Ra2OsO5(OH) (Cm) by ML-r²SCAN → ε(0) 15.1
tetragonal TiCrCoIr9 (I4/mmm) by ML-r²SCAN → predicted electronic band gap 0.00 eV
hexagonal BaNiO3(10-10) covered by monoclinic Pb2O3(10-2) by ML-r²SCAN+rVV10 (remark: this method failed a lab check) → W_sep 0.72 J/m2
Ba0.5Pb0.5Zr0.5Ge0.5O3–KTaO3 heterointerface on a (001) Ba0.5Sr0.5TiO3 substrate by an ML model of a dielectric-dependent hybrid + SOC (remark: this method failed a lab check) → conduction band discontinuity ΔEc (positive if higher in the second layer) -1.27 eV